Machine-learning estimates, not calculations

Task: estimate the ML-predicted DFT-r2SCAN result for the P–vacancy pair moving on the N sublattice in gallium nitride (GaN) (singly negative).
Answer: migration barrier 4.25 eV

Q: What does ML-predicted DFT-HSE06 give for Bi at the Si position paired with the O interstitial in 4H-silicon carbide?
A: The binding energy of the complex for Fermi level in the middle of the gap (energy released on pairing) is 0.09 eV.

Q: What does ML-DFT-HSE06 give for Ca on Ge's site next to a vacancy of Ge in rutile GeO2 in P42/mnm?
A: The binding energy of the complex for Ca(Ge) (q = -2) + V(Ge) (q = -2) -> (Ca(Ge)–V(Ge)) (q = -4) (energy released on pairing) is 0.13 eV.

Task: estimate the ML-DFT-HSE06 result for B at the In position paired with Li at the In position in indium phosphide (InP).
Answer: binding energy of the complex for Fermi level at the conduction band minimum (energy released on pairing) 0.02 eV

Task: estimate the ML-predicted DFT-HSE06 result for Ag at the In position paired with Mg at the In position in CuAu-I ordered In0.5Ga0.5As (an ordered alloy).
Answer: binding energy of the complex for neutral pair from neutral constituents (energy released on pairing) 0.09 eV

Q: What does ML-predicted DFT-HSE06 give for interstitial Cl next to interstitial F in diamond cubic Si in Fd-3m?
A: The binding energy of the complex for Cl(i) (q = +1) + F(i) (q = -1) -> (Cl(i)–F(i)) (q = 0) (energy released on pairing) is 1.34 eV.

Task: estimate the estimated DFT-r2SCAN result for diffusion of interstitial As in gallium phosphide (GaP) (singly positive).
Answer: migration barrier 0.72 eV

Q: What does estimated DFT-HSE06 give for Sc at the Al position paired with Ta at the Al position in aluminum nitride (AlN)?
A: The binding energy of the complex for Sc(Al) (q = 0) + Ta(Al) (q = +2) -> (Sc(Al)–Ta(Al)) (q = +2) (energy released on pairing) is 0.06 eV.

Q: What does ML-estimated DFT-HSE06 give for Re at the Al position paired with the Cr interstitial in α-alumina in No. 167?
A: The binding energy of the complex for Re(Al) (q = +1) + Cr(i) (q = +1) -> (Re(Al)–Cr(i)) (q = +2) (energy released on pairing) is 0.41 eV.

Q: What does ML-predicted DFT-HSE06 give for Hf at the Ga position paired with Re at the Ga position in beta-gallium oxide in No. 12 (remark: shallow levels aren't counted)?
A: The E_CBM - E(3+/2+) is 2.05 eV.

Q: What does ML-DFT-HSE06 give for N at the S position paired with Si at the Mo position in molybdenite (molybdenum disulfide) in No. 194?
A: The binding energy of the complex for N(S) (q = -1) + Si(Mo) (q = 0) -> (N(S)–Si(Mo)) (q = -1) (energy released on pairing) is 0.31 eV.

Task: estimate the surrogate DFT-HSE06 result for B at the Ge position paired with Ge on the Si site in zinc-blende Si0.5Ge0.5 (an ordered alloy).
Answer: binding energy of the complex for Fermi level at the conduction band minimum (energy released on pairing) 0.05 eV

Task: estimate the ML-estimated DFT-HSE06 result for Li at the Ga position paired with Y at the In position in IGZO (InGaZnO4) in No. 10 (an ordered alloy) (remark: shallow levels aren't counted).
Answer: E(0/-) - E_VBM 0.8 eV

Q: What does surrogate DFT-HSE06 give for Ga at the La position paired with P at the La position in hexagonal lanthanum oxide in No. 164?
A: The binding energy of the complex for Ga(La) (q = 0) + P(La) (q = 0) -> (Ga(La)–P(La)) (q = 0) (energy released on pairing) is 0.57 eV.

Q: What does surrogate DFT-HSE06 give for I at the O position paired with Zr at the Sr position in tetragonal strontium titanate (remark: shallow levels aren't counted)?
A: The E(6+/5+) - E_VBM is 0.3 eV.

Task: estimate the ML-estimated DFT-r2SCAN result for P migration by the interstitial mechanism in HfO2 in Pca21 (polar orthorhombic, charge +1).
Answer: migration barrier 1.04 eV